Calculated results with some random noise added

| Crystal | Symmetry | Case | Theory | Remark | Result |
|---|---|---|---|---|---|
| 3C-carborundum | F-43m, cubic | Br_i diffusion, +1 charge state | approximate DFT-HSE06 | r2SCAN's barrier changed by -0.31 eV from the smaller supercell to the larger, so it may not be converged in the cell's size; In r2SCAN a form with the displaced host atom further from the guest, or the host further rearranged, lies up to 0.4 eV below the lowest compact form | migration energy (Em) for three-dimensional transport 1.66 eV |
| rutile tin(IV) oxide | P42/mnm, tetragonal | diffusion of tin-site silicon via tin vacancies, -4 charge state | approximate DFT-r2SCAN | - | Em along [0 0 1] 1.7 eV |
| bcc columbium | Im-3m, cubic | diffusion of niobium-site ruthenium via niobium vacancies | approximate DFT-r2SCAN | - | migration energy (Em) for three-dimensional transport 1.62 eV |
| Ti | P63/mmc | F migration by the interstitial mechanism, hcp | approximate DFT-r2SCAN | - | migration energy (Em) for three-dimensional transport 1.52 eV |
| ZnSe | F-43m | S migration by the interstitial mechanism, zinc-blende, charge 0 | approximate DFT-HSE06 | - | migration energy (Em) for three-dimensional transport 0.48 eV |
| ordered zinc-blende Si0.5Ge0.5 | F-43m, cubic | interstitial vanadium diffusion, +2 charge state, unpaired electrons: 3 | approximate DFT-HSE06 | - | migration energy (Em) for three-dimensional transport 1.92 eV |
| rutile germanium(IV) oxide | P42/mnm, tetragonal | He_i diffusion, neutral | approximate DFT-r2SCAN | - | Em along [0 0 1] 0.56 eV |
| ordered ferroelectric Hf0.5Zr0.5O2 | Pc, monoclinic | Ge_i diffusion, neutral | approximate DFT-HSE06 | - | Em along [0 0 1] 1.17 eV |
| wurtzite gallium mononitride | P63mc, hexagonal | As_i diffusion, +3 charge state | approximate DFT-r2SCAN | - | migration energy barrier Em parallel to the (0 0 1) plane 1.2 eV |
| WSe2 | P63/mmc | Ge migration by the interstitial mechanism, bulk 2H, charge +2 | approximate DFT-r2SCAN | r2SCAN's barrier changed by -0.14 eV from the smaller supercell to the larger, so it may not be converged in the cell's size | migration energy barrier Em parallel to the (0 0 1) plane 0.99 eV |
| zinc-blende boron nitride | F-43m, cubic | F_i diffusion, -1 charge state | approximate DFT-HSE06 | r2SCAN's barrier changed by -0.42 eV from the smaller supercell to the larger, so it may not be converged in the cell's size | migration energy (Em) for three-dimensional transport 1.44 eV |
| zinc-blende boron monoarsenide | F-43m, cubic | Br_i diffusion, -1 charge state | approximate DFT-r2SCAN | - | migration energy (Em) for three-dimensional transport 0.87 eV |
| SrTiO3 | I4/mcm | Hf migration by the interstitial mechanism, tetragonal, charge +3, unpaired electrons: 1 | approximate DFT-r2SCAN | - | migration energy (Em) for three-dimensional transport 2.46 eV |
| rhombohedral lithium metatantalate | R3c, rhombohedral | Na_i diffusion, +1 charge state | approximate DFT-HSE06 | - | migration energy (Em) for three-dimensional transport 2.02 eV |
| cuprite red copper oxide | Pn-3m, cubic | Cr_i diffusion, +1 charge state, unpaired electrons: 5 | approximate DFT-HSE06 | The search reached its limit of time before it had tried every likely hop, so a lower path is likelier than usual; In HSE06, in the smaller cell, the end of a hop relaxed to below the form that HSE06's barrier counts from, so that barrier may be too low by about 0.2 eV | migration energy (Em) for three-dimensional transport 0.54 eV |
| orthorhombic disilicon dinitride oxide | Cmc21, orthorhombic | Na_i diffusion, +1 charge state | approximate DFT-r2SCAN | - | Em along [0 0 1] 0.55 eV |
| wurtzite zinc monoxide | P63mc, hexagonal | Fe_i diffusion, +3 charge state, unpaired electrons: 5 | approximate DFT-r2SCAN | In r2SCAN a form with the displaced host atom further from the guest, or the host further rearranged, lies up to 0.3 eV below the lowest compact form | migration energy barrier Em parallel to the (0 0 1) plane 1.24 eV |
| bulk 2H-moly disulfide | P63/mmc, hexagonal | Zn_i diffusion, +2 charge state | approximate DFT-r2SCAN | - | migration energy barrier Em parallel to the (0 0 1) plane 0.34 eV |
| rock-salt magnesium monoxide | Fm-3m, cubic | Al_i diffusion, +1 charge state | approximate DFT-r2SCAN | - | migration energy (Em) for three-dimensional transport 1.69 eV |
| rhombohedral yttrium oxide fluoride | R-3m, rhombohedral | In_i diffusion, +1 charge state | approximate DFT-r2SCAN | - | migration energy barrier Em parallel to the (0 0 1) plane 1.71 eV |
| InP | F-43m | Sn migration by the vacancy mechanism, zinc-blende, on In's site, paired with a vacancy of In, charge -2 | approximate DFT-r2SCAN | - | migration energy (Em) for three-dimensional transport 2.24 eV |